# Learned estimates of DFT results for real and hypothetical materials (not simulated directly)

ML-r2SCAN predicts that YWN3 (Ama2) has a shear modulus of 58 GPa. ML-r2SCAN gives Cr2Sc2As3S (Cmmm, #65) a shear modulus of 57 GPa. ML-r2SCAN+U predicts that Li4FeRh5O11 (P63/mmc) has a shear modulus of 61 GPa. ML-r2SCAN predicts that SnCa4Se5 (C2/m, #12) has a shear modulus of 33.0 GPa.